Machine-learning estimates, not calculations

{"compound": "Si (silicon)", "system": "complex of the iron interstitial and a silver substitutional", "method": "ML-hybrid DFT (HSE06)", "binding energy (positive if bound) for neutral pair from neutral constituents [eV]": 1.07}